ML estimates for real and hypothetical materials.

formula	space group	case	functional	remark	result
C<sub>22</sub>H<sub>16</sub>Cl<sub>2</sub>O	P1, triclinic	-	ML-r2SCAN+rVV10	-	hole effective mass 9.6 m_0
CuMn<sub>2</sub>GeS<sub>4</sub>	I-42m, tetragonal	-	ML-r²SCAN	without LO-TO splitting	highest optical phonon frequency at Γ 316 cm⁻¹
Na<sub>2</sub>Ho<sub>3</sub>Co<sub>3</sub>Ag<sub>4</sub>O<sub>12</sub>(10-11) slab	R-3, rhombohedral	-	ML-r²SCAN	4f levels left out	ionisation energy 4.25 eV
film of Ti<sub>3</sub>Ba on a-HfO<sub>2</sub>, interfacial oxygen 7 nm⁻²	-	-	ML-r²SCAN	a learned potential made the glass; this method failed a lab check	effective work function of the metal on the dielectric 3.27 eV
TiMo<sub>5</sub>Si<sub>2</sub>(0 0 1) slab	P-4m2, tetragonal	-	ML-RPBE	-	RPBE ΔE<sub>ads</sub>(*H) -0.74 eV
amorphous N62Si38 oxide	-	-	ML-r2SCAN+rVV10	a learned potential made the glass	density ρ 2.93 g/cm³
CdU2O2Br10	P-1	-	ML-r2SCAN+rVV10	-	estimated band gap 1.43 eV
TiN/Ge(100)	-	-	ML-r²SCAN	-	interface energy 1.89 J/m2
Rh<sub>4</sub>GaIn<sub>5</sub>	I-4, tetragonal	-	ML-HSE	-	estimated band gap 0.00 eV
Cs<sub>2</sub>O	Pnma, orthorhombic	-	ML-r2SCAN+rVV10	without LO-TO splitting	highest optical phonon frequency at Γ 278 cm⁻¹
TiNi<sub>2</sub>Ga/GaN(0001)	-	-	ML-r2SCAN with HSE06 band edges	this method failed a lab check	n-type Schottky barrier height 0.75 eV
AlGa<sub>9</sub>SbIr<sub>3</sub>O<sub>22</sub>	Cmm2, orthorhombic	-	ML-r2SCANh	-	electronic dielectric constant 4.37
KSrTa<sub>2</sub>O<sub>6</sub>	P4/mmm, tetragonal	-	ML-r2SCAN+rVV10	-	bulk modulus K 208 GPa
ScTiWO<sub>6</sub>	P4<sub>2</sub>nm, tetragonal	-	ML-r2SCAN+U	-	average electron effective mass 2.9 m_0
Na<sub>14</sub>Te<sub>2</sub>AuO<sub>10</sub>	C2/m, monoclinic	interstitial sodium diffusion, ion charge: 1, path: the easiest	ML-HSE06 on a learned potential's paths	-	migration barrier E<sub>m</sub> 0.47 eV
Al<sub>0.875</sub>Ga<sub>0.125</sub>As<sub>0.625</sub>Sb<sub>0.375</sub>/In<sub>0.1875</sub>Al<sub>0.75</sub>Ga<sub>0.0625</sub>As<sub>0.6875</sub>Sb<sub>0.3125</sub> heterojunction, pseudomorphic on InP(001)	-	-	ML-HSE06 + SOC	this method failed a lab check	E<sub>c</sub>(In<sub>0.1875</sub>Al<sub>0.75</sub>Ga<sub>0.0625</sub>As<sub>0.6875</sub>Sb<sub>0.3125</sub>) - E<sub>c</sub>(Al<sub>0.875</sub>Ga<sub>0.125</sub>As<sub>0.625</sub>Sb<sub>0.375</sub>) 0.07 eV
CaPbSi<sub>2</sub>O<sub>6</sub>	Cmcm, orthorhombic	-	ML-r²SCAN	-	average electron effective mass 0.83 m_0
AuCrSnTe<sub>5</sub>(1 0 0) slab	Cm, monoclinic	-	ML-r2SCAN+rVV10	-	work function φ 5.14 eV
Cd<sub>0.5625</sub>Hg<sub>0.4375</sub>S/MgSe<sub>0.875</sub>S<sub>0.125</sub> heterojunction, pseudomorphic on InP(110)	-	-	ML-HSE06 + SOC	this method failed a lab check	E<sub>c</sub>(MgS<sub>0.125</sub>Se<sub>0.875</sub>) - E<sub>c</sub>(Hg<sub>0.4375</sub>Cd<sub>0.5625</sub>S) 1.67 eV
Sr<sub>4</sub>Sc<sub>4</sub>OsRu<sub>3</sub>	P2<sub>1</sub>, monoclinic	-	ML-r²SCAN	-	bulk modulus K 40.8 GPa
KYSe2	R-3m	-	ML-r2SCAN+rVV10	-	elastic shear modulus 27.5 GPa
I solute in Co at 650 K	-	-	ML-r²SCAN	-	Gibbs energy of GB segregation -1.27 eV
CaIn<sub>2</sub>N<sub>2</sub>	R-3m, rhombohedral	-	ML-r2SCAN, quasi-harmonic to first order	-	r2SCAN-calculated average linear thermal expansivity at T = 300 K 9.0 10⁻⁶/K
Ca3Zn4Te7	P21	-	ML-r²SCAN	-	estimated band gap 2.01 eV